Estimates from a network trained on simulations for known or invented materials (not simulated directly):

We ran ML-r²SCAN+rVV10 on a CoAl(110) coating on Re-terminated rhenium diboride-structured ReB2(0001) (remark: this method failed a lab check) and found that its contact angle θ is 40 degrees.
When a CuAu(101) coating on SiO2(0001) (quartz type) is calculated with ML-r²SCAN+rVV10 (remark: this method failed a lab check), the contact angle θ is 139 degrees.
When a Sn(100) coating on antifluorite-structured Li2O(110) is calculated with ML-r²SCAN+rVV10 (remark: this method failed a lab check), the contact angle θ is 86 degrees.
We ran ML-r²SCAN+rVV10 on a Tl(0001) coating on rutile-structured OsO2(110) (remark: this method failed a lab check) and found that its contact angle θ is 1 degrees.
When a Pb(111) coating on anti-CdI2-structured Nb2C(01−11) is calculated with ML-r²SCAN+rVV10 (remark: this method failed a lab check), the contact angle θ is 0 degrees.
When a Rh(111) coating on fluorite-structured NiSi2(111) is calculated with ML-r²SCAN+rVV10 (remark: this method failed a lab check), the contact angle θ is 49 degrees.
When a Pd(001) coating on paratellurite-structured TeO2(100) is calculated with ML-r²SCAN+rVV10 (remark: this method failed a lab check), the contact angle θ is 124 degrees.
When a Tl(0001) coating on Ga2O3(100) (β-gallia type) is calculated with ML-r²SCAN+rVV10 (remark: this method failed a lab check), the contact angle θ is 86 degrees.
We ran ML-r²SCAN+rVV10 on a Hf(0001) coating on B-terminated CuAl2-structured Ta2B(001) (remark: this method failed a lab check) and found that its contact angle θ is 0 degrees.
We ran ML-r²SCAN+rVV10 on Ba(110) on Pd2Si(0001) (Fe2P structure) (remark: this method failed a lab check) and found that its contact angle θ is 0 degrees.
We ran ML-r²SCAN+rVV10 on a Pd(111) coating on Al-terminated aluminium diboride-structured AlB2(0001) (remark: this method failed a lab check) and found that its contact angle θ is 0 degrees.
We ran ML-r²SCAN+rVV10 on Ta(110) on Ta-ended TaN(10−12) (tungsten carbide structure) (remark: this method failed a lab check) and found that its contact angle θ is 63 degrees.
When an Al(001) coating on WSi-terminated W5Si3-structured W5Si3(110) is calculated with ML-r²SCAN+rVV10 (remark: this method failed a lab check), the contact angle θ is 0 degrees.
We ran ML-r²SCAN+rVV10 on a Bi(0001) coating on rutile-structured MgF2(100) (remark: this method failed a lab check) and found that its contact angle θ is 112 degrees.
We ran ML-r²SCAN+rVV10 on a La(111) coating on rhenium trioxide-structured ReO3(110) (remark: this method failed a lab check) and found that its contact angle θ is 3 degrees.
We ran ML-r²SCAN+rVV10 on a Mg(0001) coating on BaO-terminated cubic perovskite-structured BaTiO3(001) (remark: this method failed a lab check) and found that its contact angle θ is 103 degrees.